ML-r²SCAN gives monoclinic ordered Ba0.75Sr0.25Y2Ge3O10 (P21) (at T = 300 K) a median MFP of heat-carrying phonons of 25.6 nm.
ML-r²SCAN gives triclinic BaBe(PO4)Cl (P-1) (at T = 300 K) a median MFP of heat-carrying phonons of 7.7 nm.
ML-r2SCAN+rVV10 predicts that triclinic Ba7In4Te7Pb3Se7O19 (P-1) (at T = 300 K) has a median MFP of heat-carrying phonons of 14.4 nm.
ML-r²SCAN predicts that Lu3CuO5 (P63/mcm) (at 300 K) has a median MFP of heat-carrying phonons of 43 nm.
ML-r²SCAN gives triclinic BaTi8In7CuAg7S32 (P-1) (at T = 300 K) a median MFP of heat-carrying phonons of 24.0 nm.
ML-r²SCAN predicts that tetragonal CuCrMoO6 (P42nm) (at T = 300 K) has a median MFP of heat-carrying phonons of 25.7 nm.
ML-r²SCAN predicts that orthorhombic Hg2W2O7 (Amm2) (at T = 300 K) has a median MFP of heat-carrying phonons of 6.3 nm.
ML-r²SCAN predicts that tetragonal Li5TcO6 (I41md) (at T = 300 K) has a median MFP of heat-carrying phonons of 15.1 nm.
ML-r²SCAN predicts that trigonal BiZrSbO6 (P-31c) (at T = 300 K) has a median MFP of heat-carrying phonons of 5.5 nm.
ML-r2SCAN+U predicts that hexagonal BaCoO3 (barium cobaltite) (P63/mmc) (at T = 300 K) has a median MFP of heat-carrying phonons of 22.3 nm.
ML-r2SCAN+rVV10 gives orthorhombic MgZn2S3 (Cmc21) (at T = 300 K) a median MFP of heat-carrying phonons of 253 nm.
ML-r²SCAN gives orthorhombic ordered Ba0.5Ca0.5O2 (Pca21) (at T = 300 K) a median MFP of heat-carrying phonons of 12.5 nm.